Learned estimates of DFT results for real and hypothetical materials (not simulated directly)

At the ML-r2SCAN level, ordered Ni5Sn0.5Ge0.5Sb2 (#71) shows a C44 of 61.0 GPa.